Learned estimates of DFT results for possibly hypothetical materials (not simulated directly):

When the (100) surface of Mn3Tb (space group #63) is calculated with ML-DFT (r2SCAN), the surface energy is 1.41 J/m2.

When Na2NiGeO4 (space group Pmn21) is calculated with ML-hybrid DFT (HSE06), the ε_inf is 2.85.

We ran ML-r2SCAN+rVV10 with HSE06 band edges on F-43m BP(110) with a Fd-3m LuIr2(111) overlayer (remark: this method failed a lab check) and found that its n-type Schottky barrier is 1.24 eV.

When TlCa2Cl5 (space group #63) is calculated with ML-r2SCAN+rVV10, the CBM effective mass is 1.11 m_0.

When KLaAg2Sb2 (space group P-3m1) is calculated with ML-DFT (r2SCAN), the formation enthalpy is -0.75 eV/atom.

We ran ML-r2SCAN with HSE06 band edges on F_O in MgO (in the growth that favours it most) (remark: further charges may be stable) and found that its E_form (EF at midgap) is -0.53 eV.

We ran ML-r2SCAN and r2SCAN+rVV10 on BaNa2GeSeS3 (space group #1) and found that its ε_inf is 4.34.

We ran ML-DFT (r2SCAN) on a neutral N vacancy in Zr2(CN2)N2 (space group P-3m1) (N-rich) and found that its formation energy E_f is 3.13 eV.

When the (100) surface of Ca7ZnMo8O32 (space group #1) (from the bulk band edges) is calculated with ML-hybrid DFT (HSE06), the IP is 8.52 eV.

We ran ML-r2SCAN with HSE06 band edges on H_i in SnGe3O8 (space group #71) (remark: further charges may be stable) and found that its charge-state transition level (0/+1) referenced to the VBM is 3.25 eV.

When AgSrHf2F11 (space group Ima2) is calculated with ML-hybrid DFT (HSE06), the predicted energy band gap is 5.77 eV.

When Hf0.9Sr0.1O1.9 on top of GaN is calculated with ML-r2SCAN with hybrid band edges (remark: a learned potential made the glass; this method failed a lab check), the barrier height for electrons going from the semiconductor to the insulator is 1.97 eV.